Output of a DFT surrogate for real and hypothetical materials

compound & symmetry & system & theory & result \\
\hline
Ta$_{4}$RhAs & I422, no. 97 & - & ML-DFT-r2SCAN & unscreened plasma energy of free electrons 2.26 eV \\
Sc$_{6}$Si$_{2}$AsTe$_{3}$ & C2/m, no. 12 & - & ML-DFT-r2SCAN & reflectance (633 nm) 42.3 % \\
Ba$_{2}$Ni$_{3}$O$_{8}$ & C2/m, no. 12 & calculated at 300 K & ML-r2SCAN+U & four phonon percent of heat carrying phonons scattering 3.47 \\
NaSr2P3IrRu2O15 & Pna21 & - & ML-r2SCAN shifted to the HSE06 gap & predicted onset above band gap 0.046 eV \\